Estimates, from a fitted model

For each compound: ML-estimated Young's modulus [GPa]; ML-estimated thermal conductivity λ [W m⁻¹ K⁻¹]
Gd3VO7 | 166 1.3
NbNi2 | 216 49
MnTePd2 | 59 14
ScTaH4O6 | 114 1.9
Ta0.5292P0.0108Fe0.37Al0.09 | 263 10
Eu0.8Tb2.2NbO7 | 200 1.3
Ca8Bi2PdO13 | 126 1.6
K2Nd2Ti3S10 | 56 0.9
Nb0.92Mo0.08C0.964 | 474 39
Ba3B(InN)3 | 65 1.7
Ta0.37V0.63C | 490 27
Hf4TiInN4 | 289 10
Li2ZrGeO5 | 151 4.0
Ti3Si0.53Ge0.47C2 (P6_3/mmc) | 320 31
Ni4Sn4Sb8 | 103 24
BSbH9N3 | 16.6 2.5